Calculated results with some random noise added

4H-silicon carbide (P6_3mc), complex formed by a C-site vacancy and Si-site As
functional: approximate HSE06
binding energy (positive if they attract) (Fermi level at the conduction band's bottom): 2.46 eV

monoclinic zirconia (P2_1/c), complex formed by O-site F and O-site Cl
functional: approximate HSE06
transition level above valence band (+4/+2): 0.65 eV

wurtzite aluminum nitride (P6_3mc), complex formed by Al-site Zr and Al-site Be
functional: approximate HSE06
remark: at or just beyond a band edge in HSE06
transition level below conduction band (-1/-2): 0.04 eV

2H-tungsten diselenide, complex formed by a Se-site vacancy and Se-site Cl
functional: approximate HSE06
binding energy (positive if they attract) (Cl_Se(0) + v_Se(-1) → Cl_Se–v_Se(-1)): 0.9 eV